Machine-learning estimates, not calculations

Calculations on R-3m AgScO2(0001) on Pmna PdP2O6(210) with ML-r²SCAN+rVV10 yield an interfacial work of separation of 0.9 J/m^2.
With ML-r²SCAN+rVV10, we obtain for P63/mmc Tl(0001) on P63/mmc Mg(0001) an interfacial work of separation of 1.1 J/m^2.